Machine-learning estimates, not calculations

Al3Sc(111) coating on rhenium diboride-structured ReB2(10−10) by ML-r²SCAN+rVV10 (remark: this method has passed no lab check, and failed one on pairs that react) → interface separation energy 4.26 J/m^2
orthorhombic ScGe(001) on top of cubic LaRh2(110) by ML-r²SCAN+rVV10 → work of separation per unit area 3.28 J/m^2
tetragonal K2MgH4(001) on top of trigonal La2O2S(01-11) by ML-r²SCAN+rVV10 → work of separation per unit area 0.45 J/m^2
Nb(110) coating on rutile-structured RuO2(110) by ML-r²SCAN+rVV10 (remark: this method has passed no lab check, and failed one on pairs that react) → interface separation energy 4.5 J/m^2
F-43m NiMnSb(111) on P6/mmm YSi2(11-20) by ML-r²SCAN+rVV10 → work of separation per unit area 2.83 J/m^2
hexagonal Mg(0001) on top of cubic PtIn2(110) by ML-r²SCAN+rVV10 → work of separation per unit area 1.75 J/m^2
tetragonal MnGa(001) on top of tetragonal W2B(001) by ML-r²SCAN+rVV10 → work of separation per unit area 5.37 J/m^2
cubic SrS(100) on top of hexagonal KSnAs(10-10) by ML-r²SCAN+rVV10 → work of separation per unit area 0.51 J/m^2
trigonal CdAs2O6(10-10) on top of hexagonal BaNiO3(11-20) by ML-r²SCAN+rVV10 → work of separation per unit area 1.2 J/m^2
tetragonal Ba2Nb5O9(001) on top of rhombohedral NiCl2(0001) by ML-r²SCAN+rVV10 (remark: this method failed a lab check: work of separation) → work of separation per unit area 0.76 J/m^2
SiO2(100) (P41212) on top of cubic Sc4C3(110) by ML-r²SCAN+rVV10 → work of separation per unit area 3.47 J/m^2
orthorhombic NiGe(001) on top of cubic LiF(100) by ML-r²SCAN+rVV10 (remark: this method failed a lab check: work of separation) → work of separation per unit area 0.35 J/m^2
P42/mnm MgH2(100) on I4/mmm Sr4P2O(101) by ML-r²SCAN+rVV10 → work of separation per unit area 0.78 J/m^2
cubic HoTl(100) on top of tetragonal HfO2(001) by ML-r²SCAN+rVV10 (remark: this method failed a lab check: work of separation) → work of separation per unit area 2.62 J/m^2
cubic CaO(100) on top of rhombohedral B6O(01-12) by ML-r²SCAN+rVV10 → work of separation per unit area 1.08 J/m^2
orthorhombic FeAl6(001) on top of cubic Mo3Si(110) by ML-r²SCAN+rVV10 → work of separation per unit area 4.68 J/m^2
orthorhombic SnS(100) on top of cubic AlSb(111)B by ML-r²SCAN+rVV10 → work of separation per unit area 0.65 J/m^2
La(001) coating on TiO2(110) (rutile type) by ML-r²SCAN+rVV10 (remark: this method failed a lab check: a work of adhesion's change between two substrates) → interface separation energy 2.45 J/m^2
Pbcn V2C(110) on I4/m Ti5Te4(110) by ML-r²SCAN+rVV10 → work of separation per unit area 2.25 J/m^2
cubic LaMg2(100) on top of tetragonal InGaSb2(100) [zincblende (110)] by ML-r²SCAN+rVV10 (remark: this method failed a lab check: work of separation) → work of separation per unit area 1.98 J/m^2
P4/mmm Sr2Nb5O9(001) on Fm-3m Al(110) by ML-r²SCAN+rVV10 → work of separation per unit area 1.58 J/m^2
cubic ZrIr3(100) on top of hexagonal TiSe(10-10) by ML-r²SCAN+rVV10 → work of separation per unit area 3.5 J/m^2
cubic Co2FeAl(110) on top of hexagonal Zr(10-11) by ML-r²SCAN+rVV10 → work of separation per unit area 4.06 J/m^2
cubic Ir3Ge7(100) on top of cubic NdSb(100) by ML-r²SCAN+rVV10 → work of separation per unit area 1.5 J/m^2
hexagonal YB2(10-11) on top of cubic RbCl(100) by ML-r²SCAN+rVV10 (remark: this method failed a lab check: work of separation) → work of separation per unit area 0.43 J/m^2
orthorhombic TlF3(010) on top of orthorhombic Li3PO4(100) by ML-r²SCAN+rVV10 → work of separation per unit area 0.82 J/m^2
cubic GaAs(100) on top of tetragonal InGaAs2(100) [zincblende (110)] by ML-r²SCAN+rVV10 → work of separation per unit area 0.85 J/m^2
rhombohedral Tl2O(0001) on top of hexagonal Zr2N2S(0001) by ML-r²SCAN+rVV10 → work of separation per unit area 0.65 J/m^2
cubic PdGa(100) on top of cubic GaAs(100) by ML-r²SCAN+rVV10 (remark: this method failed a lab check: work of separation) → work of separation per unit area 1.35 J/m^2
Pnma MoGe2(100) on P63mc Ru7B3(11-20) by ML-r²SCAN+rVV10 → work of separation per unit area 3.99 J/m^2
P4/mmm Sr2Nb5O9(001) on Fm-3m Ni(111) by ML-r²SCAN+rVV10 → work of separation per unit area 1.96 J/m^2
hexagonal BaAg5(0001) on top of cubic HfB12(111) by ML-r²SCAN+rVV10 → work of separation per unit area 2.6 J/m^2